LaNi2Zn9 (Cm) was studied in ML-r2SCAN meta-GGA, where its minimum plasma frequency equals 2.94 eV. Au5Rh3Si3Y (P3m1) was studied in ML-r2SCAN meta-GGA, where its minimum plasma frequency equals 2.66 eV. Ru4ScZr3 (Pmmm) was studied in ML-r2SCAN meta-GGA, where its minimum plasma frequency equals 4.88 eV. Within ML-r2SCAN meta-GGA, Y3Ti5N8 (P21/c) is found to have a minimum plasma frequency of 3.76 eV. Within ML-r2SCAN meta-GGA, Re3Te4 (C2/m) is found to have a minimum plasma frequency of 1.02 eV. Al5Pd6Zn (Immm) was studied in ML-r2SCAN meta-GGA, where its minimum plasma frequency equals 7.25 eV. Ga2MnTi3 (P4/mmm) was studied in ML-r2SCAN meta-GGA, where its minimum plasma frequency equals 1.75 eV. Within ML-r2SCAN meta-GGA, Sc2Ni2Ga3 (C2/m) is found to have a minimum plasma frequency of 3.31 eV.